Neural-network predictions

| formula | method | remark | formation energy [eV/atom] |
|---|---|---|---|
| non-crystalline Y₀.₅₆Si₀.₃₅Te₀.₀₉O₁.₇₂ | ML-r2SCAN+rVV10 | a learned potential made the glass | -3.33 |
| non-crystalline N₀.₅₅Si₀.₄₅ (2.821 g/cc) | ML-r2SCAN+rVV10 | a learned potential made the glass | -0.99 |
| amorphous Si59Al24Na17 oxide | ML-r2SCAN+rVV10 | a learned potential made the glass | -2.96 |
| a-B₂₇Fe₆₅Si₈ | ML-r2SCAN meta-GGA | a learned potential made the glass | -0.05 |